Q: What does ML-r2SCAN give for the neutral O vacancy (V_O) in orthorhombic Sr₃Zr₂O₇ (Cmcm) (O-rich limit)?
A: The E_form is 6.7 eV.

Q: What does ML-r²SCAN+rVV10 with HSE06 band edges give for Pm-3m TmTl(111) on P63/mmc MnTe(10-12) (remark: this method failed a lab check; 4f levels left out)?
A: The n-type Schottky barrier is 0.5 eV.

Q: What does ML-RPBE give for the (116) surface of YCoNiB2 (I-4m2)?
A: The RPBE adsorption energy of H is -0.7 eV.

Task: estimate the ML-r2SCAN result for monoclinic BaCaMgH₆ (Cc).
Answer: G-modulus 25 GPa

Q: What does ML-r2SCAN give for tetragonal NaCO₂F (I4₁/acd)?
A: The G-modulus is 15 GPa.

Task: estimate the ML-r²SCAN+rVV10 with HSE06 band edges result for P6₃/mmc RhTe(101̄0)/R3̄m NaTlO₂(101̄4) (remark: this method failed a lab check).
Answer: n-type Schottky barrier 0.2 eV

Q: What does ML-RPBE give for the (103) surface of CrRhAs (P4/nmm)?
A: The E_ads of CH₃ (RPBE) is 0.7 eV.

Q: What does ML-r²SCAN+rVV10 give for R3̄c LaAlO₃(101̄1) with a R3̄m Sb₂Te₂Se(0001) overlayer, coincidence cell 2 (remark: this method failed a lab check)?
A: The interfacial work of separation is 0.3 J/m².

Task: estimate the ML-r²SCAN+rVV10 result for ZrSiSe/1L SnO.
Answer: Wad (unrelaxed) 0.3 J/m²

Q: What does ML-r²SCAN+rVV10 give for P2₁/c Sr₂B₂O₅(001) with an I4₁/a SrMoO₄(001) overlayer (remark: this method failed a lab check)?
A: The interfacial work of separation is 0.9 J/m².

Q: What does ML-RPBE give for the (110) face of cubic Y₄IrRh₆As₆ (Im3̄m)?
A: The RPBE adsorption energy of H is -0.7 eV.

Task: estimate the ML-HSE06 with spin–orbit coupling result for In0.8125Al0.1875Sb/CdTe on InSb(110) (remark: this method failed a lab check).
Answer: conduction band offset (second layer relative to the first layer) 0.3 eV

Task: estimate the ML-r2SCAN result for monoclinic ZnGa₃CuSbO₅ (C2/c).
Answer: bulk modulus 118 GPa

Q: What does ML-r2SCAN give for tetragonal LaYN₂ (I4̄2d)?
A: The ion-clamped dielectric constant is 6.6.

Q: What does ML-r2SCAN give for a dilute Ti solute in Mn (I-43m)?
A: The solution energy E_sol (elemental solute reference) is -0.5 eV.

Task: estimate the ML-r2SCAN result for glassy TiWSiB (atomic ratio Ti:W:Si:B = 38:15:14:33) (remark: a learned potential made the glass).
Answer: dens. 7.1 g/cm3

Q: What does ML-r²SCAN+rVV10 with HSE06 band edges give for a Cl-on-S substitution (Cl_S) in monoclinic Li₆Sn₄S₅ (C2/m) (at the chemical potential limit most favorable to the defect) (remark: further charges may be stable)?
A: The energy of defect formation with the Fermi level at the gap centre is 0.8 eV.

Task: estimate the ML-r2SCAN result for tetragonal Rh₂NbIn (P4/mmm).
Answer: bare plasma frequency ωpl 5.8 eV

Task: estimate the ML-r2SCAN result for a Ti₃Be electrode on HfSiO₄ (remark: a learned potential made the glass).
Answer: W_sep (unrelaxed) 3.2 J/m²

Task: estimate the ML model of the study of adsorption in HSE06+D4 (starting from r²SCAN's structures) result for the (110) face of cubic RuNi₃ (Pm3̄m).
Answer: energy of adsorption of oxygen from D4-corrected HSE06 -0.2 eV

Task: estimate the ML-r2SCAN result for tetragonal Ti₂Ni₉Al (P4/mmm).
Answer: bare plasma frequency ωpl 2.4 eV

Task: estimate the ML-r²SCAN+rVV10 result for glassy Al₃₃.₂Sc₁₂.₃O₂₇.₃N₂₇.₃ (remark: a learned potential made the glass).
Answer: elastic modulus 175 GPa

Task: estimate the ML-r2SCAN result for tetragonal Zr₂₂Al₈Zn₇ (I4/mmm) (remark: without LO-TO splitting).
Answer: highest-frequency Γ mode without LO–TO splitting 329 cm^-1

Q: What does ML-r²SCAN+rVV10 give for Pmc2₁ AlGaN₂(010) [wurtzite (10-10)] with a P6₃/mmc V₂AlC(0001) overlayer (remark: this method failed a lab check)?
A: The interfacial work of separation is 3.6 J/m².

Task: estimate the ML-r²SCAN+rVV10 result for triclinic S₁₈H₁₈Eu₂N₂O₂₂ (P1̄).
Answer: hole mass 17 m₀

Q: What does ML-r²SCAN+rVV10 give for Ca(111) on top of Mo₂C(111) (remark: this method failed a lab check)?
A: The interfacial work of separation is 2.3 J/m².

Q: What does ML-r2SCAN give for monoclinic Ag₆GeTe₅ (C2/m)?
A: The heat of formation is 0.0 eV per atom.

Task: estimate the ML-r2SCAN result for osmium dissolved at low concentration in hexagonal Fe (P6₃/mmc).
Answer: solution energy E_sol (elemental solute reference) 0.2 eV

Task: estimate the ML-r2SCAN result for the (101) face of monoclinic InV₈Se₁₄S₂ (Pm).
Answer: surface energy γ 0.2 J/m²

Q: What does ML-r²SCAN+rVV10 give for TiN(001) on top of Ti-terminated Ti₅Si₃(0001) (remark: this method failed a lab check)?
A: The interfacial work of separation is 2.0 J/m².

Task: estimate the ML-r²SCAN with HSE06 band edges result for the interface between HfNi₂Si₂ and CdZnTe₂(001) (remark: this method failed a lab check).
Answer: n-type Schottky barrier 0.9 eV

Task: estimate the ML-HSE06 with spin–orbit coupling result for the Al₀.₃₇₅In₀.₆₂₅P–Sn₀.₀₃₁₂₅Si₀.₉₆₈₇₅ heterointerface, pseudomorphic on Si₀.₇₅Ge₀.₂₅(001) (remark: this method failed a lab check).
Answer: valence band offset (first layer relative to the second layer) -0.2 eV